| formula | space group | method | plasma frequency [eV] |
|---|---|---|---|
| trigonal Au$_{2}$Pt$_{12}$AgZnZr | P31m, no. 157 | ML-r2SCAN | 4.39 |
| Y<sub>4</sub>PtPS<sub>2</sub> | #10 | ML-r2SCAN | 2.87 |
| Ag<sub>8</sub>Ni<sub>3</sub>Au<sub>2</sub> | #12 | ML-r2SCAN | 5.08 |
| Y<sub>3</sub>Ga<sub>5</sub>Au<sub>6</sub> | #47 | ML-r2SCAN | 4.26 |
| Ca<sub>2</sub>IrSn<sub>2</sub> | #12 | ML-r2SCAN | 3.13 |
| LaAgGa<sub>2</sub> | #63 | ML-r2SCAN | 3.68 |
| Hf2Co2Si | C2/c | ML-r2SCAN | 2.42 |
| BaLaGePt<sub>4</sub>Pb<sub>3</sub> | #1 | ML-r2SCAN | 2.71 |
| BaZn<sub>4</sub>Ge<sub>3</sub> | #123 | ML-r2SCAN | 3.54 |
| BaPd<sub>2</sub>AsP | #139 | ML-r2SCAN | 4.21 |
| Pd<sub>5</sub>AgSn<sub>3</sub> | #193 | ML-r2SCAN | 4.82 |
| Ti<sub>2</sub>Ga<sub>3</sub>Pt<sub>13</sub> | #193 | ML-r2SCAN | 2.55 |
| Ti<sub>3</sub>FeRu<sub>2</sub> | #123 | ML-r2SCAN | 3.67 |
| Nb<sub>4</sub>Be | #141 | ML-r2SCAN | 4.98 |
| CaTaAu<sub>2</sub> | #123 | ML-r2SCAN | 5.05 |
| SrMg6Zn6 | R3m | ML-r2SCAN | 4.73 |